Calculated results with some random noise added

Y2O3, Li interstitial [+1], bixbyite
functional: approximate HSE06
migration barrier (in all three dimensions): 0.97 eV

3C-SiC, Ge_int in charge state 0
functional: approximate HSE06
rate-limiting migration barrier (in all three dimensions): 2.26 eV